Task: estimate the ML-HSEsol result for tetragonal LuAg$_{16}$In$_{7}$Al$_{8}$Se$_{32}$ (I$\bar{4}$).
Answer: predicted band gap 1.67 eV

Q: What does ML-r²SCAN with HSE06 band edges give for aluminum nitride (10$\bar{1}$0) covered by ScZn (remark: this method failed a lab check)?
A: The electron barrier is 2.46 eV.

Task: estimate the ML-HSE06 with spin–orbit coupling result for an In$_{0.5625}$Ga$_{0.4375}$As/In$_{0.1875}$Al$_{0.75}$Ga$_{0.0625}$As heterostructure, (110) orientation, at the in-plane lattice constant of InP (remark: this method failed a lab check).
Answer: electron barrier from the first layer into the second 0.77 eV

Task: estimate the ML-r²SCAN with HSE06's shift result for glassy 80TeO$_{2}$–17.4HfO$_{2}$–2.6Y$_{2}$O$_{3}$ (mol%) (remark: a learned potential made the glass; this method failed a lab check).
Answer: predicted Tauc gap 3.68 eV

Task: estimate the ML-DFT-r2SCAN result for RhSn$_8$Ni$_7$ErHo$_7$ (C2).
Answer: shear modulus 56 GPa

Q: What does ML-DFT-r2SCAN give for orthorhombic Ti$_{3}$O$_{2}$N$_{2}$ (Pmmm)?
A: The plasma energy in r2SCAN is 4.60 eV.

Q: What does ML-DFT-HSE06 give for a substitutional Br impurity at the Se site in wurtz-stannite Cu$_{2}$HgSiSe$_{4}$ (remark: further charges may be stable)?
A: The transition level above valence band (+1/0) is 0.99 eV.

Task: estimate the ML-r²SCAN+rVV10 result for tetragonal Ta$_{6}$Mn$_{2}$Tl$_{3}$Pd$_{10}$ (P4/mmm).
Answer: predicted band gap 0.00 eV